ML estimates for possibly hypothetical materials (not simulated directly).

The (10-1) surface of NiIr7N16 in P1 was studied in ML-DFT (r2SCAN), where its work function equals 4.75 eV.